Predictions of a model fitted to DFT for real and hypothetical materials (not first-principles results)

Task: estimate the ML-r²SCAN result for the (001) surface of U3Co2Ni4 [P-1].
Answer: fluorine adsorption energy calculated with the r²SCAN functional -2.11 eV

Q: What does ML-RPBE give for the (0001) facet of cerium magnesium silicide Ce2Mg6Si3 [P-62m, hexagonal]?
A: The RPBE ΔE_ads(*H) is -0.64 eV.

Task: estimate the ML-RPBE result for the (101) facet of thulium nickel germanide TmNiGe [Pnma, orthorhombic].
Answer: RPBE ΔE_ads(*O) -1.63 eV

Q: What does ML-RPBE give for As17 Ge1 Pt14 Y7 Zr2 (110) [I4/mmm, tetragonal]?
A: The RPBE ΔE_ads(*H) is -0.23 eV.

Q: What does an ML model of the study of adsorption in HSE06+D4 (starting from r2SCAN's structures) give for the (001) surface of AlTaO4 [C2/m]?
A: The OH adsorption energy (HSE06+D4) is 1.91 eV.

Q: What does ML-RPBE give for the (110) surface of Ta27S50 [P1]?
A: The RPBE ΔE_ads(*S) is -1.50 eV.

Task: estimate the ML-BEEF-vdW, on RPBE's structures result for Al (111) [Fm-3m, cubic].
Answer: adsorption energy ΔE_O calculated with the BEEF-vdW functional -1.71 eV

Task: estimate the ML model of the study of adsorption in HSE06+D4 (starting from r2SCAN's structures) result for the (101) surface of Hf6CN2 [P42/mnm].
Answer: HSE06-D4 Ead of S -3.88 eV

Q: What does an ML model of the study of adsorption in HSE06 (starting from r2SCAN's structures) give for the (001) facet of strontium aluminum silicide SrAl2Si2 [I4/mmm, tetragonal]?
A: The HSE06 ΔE_ads(F) is -1.96 eV.

Q: What does ML-RPBE give for the (010) surface of TiMn3RuP4 [P-1]?
A: The RPBE ΔE_ads(*O) is -0.28 eV.

Q: What does ML-RPBE give for the (010) surface of PMo [Cmmm]?
A: The RPBE ΔE_ads(*N) is -0.03 eV.

Task: estimate the ML-RPBE result for the (110) facet of TiWNi6 intermetallic [P4/mmm, tetragonal].
Answer: RPBE ΔE_ads(*H) -0.65 eV